Surrogate-model predictions

| compound | theory | work of separation per unit area [J/m2] |
|---|---|---|
| nickel(II) sulfide (11-20) (R3m) on a HfMo2(100) (Fd-3m) substrate | ML-r2SCAN+rVV10 | 4.21 |